Estimates, from a fitted model

For each compound: ML-estimated direct energy gap [electronvolts]; ML-estimated fusion temperature [K]; ML-estimated energy gap [electron-volts]; ML-estimated total thermal conductivity [W/(m K)]; ML-estimated bulk modulus [gigapascals]
In$_3$Se$_2$Cl$_2$ (I2$_1$3) = 2.2 780 1.80 0.73 24
Co$_{0.08}$Fe$_{0.92}$AsSe (P2$_1$/c) = 0.43 1300 0.26 5.6 110
In1.74Sn0.26O3.104 = 3.6 1900 3.56 5.2 180
CN$_{0.96}$S$_{0.04}$ = 4.3 1100 3.95 94 120
Rb$_2$MoH$_2$O$_5$ = 5.3 770 4.41 1.13 23
CaP$_2$ = 1.6 1400 1.44 2.90 50
Bi$_2$O$_{1.4}$Te$_{1.6}$ = 0.62 970 0.29 0.95 57
Ir$_{0.18}$Cu$_{0.82}$O$_2$ = 0.58 1000 0.54 8.8 110
Cu$_4$SiSe$_4$ = 1.6 1100 1.74 0.86 68
Eu$_3$Na$_2$Te$_8$Sn$_2$ = 1.1 1000 1.07 0.72 24
FeSeCl = 1.5 890 1.40 3.46 28
K$_2$PdSi$_2$ = 1.5 1000 1.36 2.01 28
Pb3CaNi2Te2O12 = 3.3 1400 2.70 1.39 110
Tl2Mo3O12 (Pbcn) = 3.5 900 3.06 1.87 39
Zn$_5$Re$_3$Se$_8$ = 1.6 1400 1.37 2.20 50
Eu3Ag2Si2Te8 (I-43d) = 1.5 1100 1.39 0.71 33
YZnCuSe$_3$ = 2.0 1300 1.80 1.21 52
K2Zr6PdN10 = 1.8 2100 1.45 6.6 150
CdInGaTe4 = 1.5 1000 1.50 1.29 30
Zn$_2$Ge$_{0.8}$Si$_{0.2}$O$_4$ = 4.9 1700 4.82 5.7 120
Cu2Os2O7 = 0.25 1400 0.30 6.2 180
RbMgBr$_3$ = 5.9 820 6.33 0.72 18
Cs$_4$P$_3$Te$_{14}$ = 1.2 760 1.29 0.62 12
AgSe4SiSm = 2.1 1200 2.13 0.64 46